| compound | functional | remark | ΔVt [V] |
|---|---|---|---|
| amorphous SiO<sub>2</sub>/HfO<sub>2</sub> stack with a layer of cerium oxide at a cation areal density of 10.9×10¹⁴ cm⁻² | ML-r²SCAN | a learned potential made the glass; this method failed a lab check; the HfO2 is largely crystalline | -0.486 |
| amorphous SiO<sub>2</sub>/HfO<sub>2</sub> stack with a layer of thulium oxide at a cation areal density of 3.6×10¹⁴ cm⁻² | ML-r²SCAN | a learned potential made the glass; this method failed a lab check; the HfO2 is largely crystalline | -0.244 |
| a-SiO<sub>2</sub>/a-HfO<sub>2</sub> heterostructure with a ternary oxide interlayer of 50 cation% Li and 50 cation% Bi | ML-r²SCAN | a learned potential made the glass; this method failed a lab check; the HfO2 is largely crystalline | -0.945 |
| amorphous SiO<sub>2</sub>/HfO<sub>2</sub> with a mixed-oxide dipole layer (50% Gd, 50% Sm, 10.9×10¹⁴ cations/cm²) | ML-r²SCAN | a learned potential made the glass; this method failed a lab check; the HfO2 is largely crystalline | -0.475 |